Compound; Space group; Theory; Predicted energy gap [eV]
AlWN3; Pmc21; ML-r2SCAN meta-GGA; 1.52